Machine-learning estimates, not calculations

P63/mmc magnesium(0001)/R-3m RbSmS2(0001)
functional: surrogate r2SCAN+rVV10
remark: this method failed a lab check: work of separation
interface separation energy: 0.19 J m-2

Pnma antimony trisulfide (100)/R-3m strontium orthovanadate (01-12)
functional: surrogate r2SCAN+rVV10
interface separation energy: 0.44 J m-2

P212121 arsenic pentoxide (100)/P4/nmm thulium oxyiodide (001)
functional: surrogate r2SCAN+rVV10
interface separation energy: 0.28 J m-2

Pm-3m HfIr3(111) on R-3m Bi2Te2Se(0001)
functional: surrogate r2SCAN+rVV10
remark: this method failed a lab check: work of separation
interface separation energy: 1.63 J m-2